Estimated by a model fitted to DFT

tetragonal SrTiO3 in I4/mcm, Ge on Sr's site next to W on Ti's site | ML-HSE06 (remark: shallow levels aren't counted) | donor level (+/0) above Ev: 3.21 eV
zincite (zinc(II) oxide), (C_Zn–Ca_Zn) defect complex | ML-HSE06 (remark: shallow levels aren't counted) | transition level (2+/0) above Ev: 2.24 eV
orthorhombic yttrium trifluoride, interstitial Pd diffusion, neutral | ML-estimated r2SCAN | migration barrier: 0.82 eV
baddeleyite-type hafnium dioxide, (Ti_Hf–W_Hf) defect complex | surrogate HSE06 | binding energy Eb (neutral pair from neutral constituents, energy cost of separating the pair): 0.12 eV